Properties predicted by machine learning for materials that may not exist

CrP2/6H-SiC(000-1)
functional: ML-r2SCAN
interface energy E_int: 1.77 J/m2

NbRh3/InAlAs2(001)
functional: ML-r2SCAN
interface energy E_int: 0.64 J/m2